# Values estimated by a neural network for materials that may not exist (not first-principles results)

Within ML-r2SCAN, Zr dissolved in Ta at 550 K is found to have a free energy of solute segregation to grain boundaries of -0.54 eV.
GaAs(001) with a Zr2Ga overlayer was studied in ML-r2SCAN, where its specific interface energy γi equals -0.16 J m⁻².
2L-HfNBr (SG 59) was studied in ML-r2SCAN+rVV10 (remark: this method failed a lab check), where its interlayer separation energy equals 0.254 J m⁻².
One vanadium and one tungsten atom with their lattice sites swapped in VW3 intermetallic (No. 225) (charge: 0) was studied in ML-r2SCAN, where its formation energy of a close antisite pair equals -0.02 eV.